Estimates, from a fitted model

ML-estimated band gap [electron-volts]
Sb<sub>1.25</sub>Bi<sub>0.75</sub>Te<sub>3</sub>Li<sub>0.05</sub> is 0.22
Ge<sub>0.0393</sub>Sn<sub>0.9431</sub>Te [Fm-3m] is 0.21
SnInNaSe<sub>4</sub> is 2.0
NdHSeO5 is 4.9
Ca2SiTe2S2 is 2.1
MnNa<sub>2</sub>H<sub>9</sub> is 3.4
KZrAs<sub>0.2</sub>V<sub>0.8</sub>O<sub>5</sub> [Pna2<sub>1</sub>] is 2.9
InHg<sub>4</sub>P<sub>3.04</sub>Br<sub>2.96</sub> is 1.9
Cs<sub>2</sub>Br<sub>6</sub>S is 2.2
Ba<sub>3.6</sub>Mn<sub>0.4</sub>Bi<sub>2</sub>O is 0.41
FeMoO3 is 0.9
Ca<sub>2</sub>Ta<sub>1.6</sub>P<sub>0.4</sub>S<sub>6</sub> is 1.8
InAlZnS<sub>4</sub> is 3.5
B5.7Al0.3P is 3.1
EuLiF<sub>3</sub> is 3.7
Pb<sub>3</sub>Mg<sub>2</sub>Se<sub>6</sub> is 1.1
Tl<sub>2</sub>SnCoS<sub>4</sub> is 1.6
Al<sub>0.83</sub>B<sub>0.17</sub>N is 5.9
SrNa<sub>2</sub>P<sub>2</sub>O<sub>7</sub> is 6.9
SrCu0.2Ag1.8GeS4 [I-42m] is 1.9
CdAs4 is 0.71
Cd<sub>0.2</sub>PbI<sub>1.8</sub> is 2.3
Ga<sub>0.8</sub>In<sub>0.2</sub>Sb<sub>0.827</sub>As<sub>0.173</sub> is 0.56
GaHoBaS<sub>4</sub> is 3.2
AlAs<sub>0.07</sub>Sb<sub>0.93</sub> [F-43m] is 1.6
Ag3SBr0.6I0.4 is 1.0
H<sub>7</sub>C<sub>2</sub>ON<sub>4</sub>Cl is 6.1
RbCrW<sub>2</sub>O<sub>6</sub> is 0.71
LiSiSe2 is 2.5
Tl0.94Au0.06TmTe2 is 1.0
Zn<sub>0.01</sub>Ga<sub>0.99</sub>Sb<sub>0.99</sub>Se<sub>0.01</sub> is 0.71
RbPbI<sub>0.47</sub>Br<sub>2.53</sub> is 2.4